# Estimates from a network trained on simulations for materials that may not exist

compound & space group & method & imaginary part of the interband dielectric function at 0.75 eV \\
\hline
Y6As2P3S & C2/m & ML-r²SCAN & 0.190 \\
ordered Si0.75Ge2.25Mo & Cmmm & ML-r²SCAN & 8.2 \\
Pb6Mg7 & R-3m & ML-r²SCAN & 68 \\
Ni4Sc3Al & P4/mmm & ML-r²SCAN & 27.9 \\